1. Ra4Cu2Sc2O9 [R-3m]: ML-r²SCAN bulk modulus 100 GPa